Surrogate-model predictions

* Ba2PbO4 (110) (I4/mmm) covered by TmAu (100) (Pm-3m): ML-r2SCAN+rVV10 (remark: this method failed a lab check: work of separation) interface separation energy 3.25 J/m2
* P63mc CuI(10-10) on P-3m1 AgScSe2(10-14): ML-r2SCAN+rVV10 interface separation energy 0.31 J/m2